Estimates, from a fitted model

The ML-estimated energy gap of Cl30 K6 Mo1 Os3 Se2 at room temperature is 2.0 electron-volts. The ML-estimated static dielectric constant of BaCu2As1.97V0.03O8 at room temperature is 6.1.